Surrogate-model predictions

- LaAlO3 (R-3c), In migration by the interstitial mechanism, rhombohedral, charge +3: estimated DFT (r2SCAN) migration barrier 1.18 eV
- ZnTe (F-43m), Fe migration by the interstitial mechanism, zinc-blende, charge +1: ML-estimated hybrid DFT (HSE06) migration barrier 0.41 eV